Machine-learning estimates for known or invented materials.

Within ML-r²SCAN+rVV10, Ta2V2Te9Se9 (P2221) (remark: without LO-TO splitting) is found to have an ω_max(Γ) of 318 cm^-1.
Within ML-DFT (r2SCAN), SiW3(310) (#223) is found to have a work function of 4.51 eV.
a stack of two RhNiTe4 monolayers was studied in ML-r²SCAN+rVV10 (remark: this method failed a lab check), where its work of separation equals 0.743 J m⁻².
CrLiO7V2 (#4) was studied in ML-r²SCAN+U, where its bulk modulus equals 84 GPa.
BaMgS2(130) (#63) was studied in ML-r²SCAN+rVV10, where its ionisation energy equals 4.67 eV.
the Si0.5625Ge0.4375–In0.375Ga0.625As heterointerface, pseudomorphic on InP(001) was studied in ML-HSE06 + spin-orbit coupling (remark: this method failed a lab check), where its CBO (In0.375Ga0.625As − Si0.5625Ge0.4375) equals 0.00 eV.
Within ML-HSE06 + spin-orbit coupling, the Zn0.25Cd0.5625Mg0.1875Se–In0.1875Al0.8125As0.625Sb0.375 heterointerface, pseudomorphic on InP(001) (remark: this method failed a lab check) is found to have a CBO (In0.1875Al0.8125As0.625Sb0.375 − Zn0.25Cd0.5625Mg0.1875Se) of 0.84 eV.
Within ML-r²SCAN+rVV10, Pd(111) on Ni2B(101) (CuAl2 structure) (remark: this method failed a lab check) is found to have a work of separation of 4.07 J m⁻².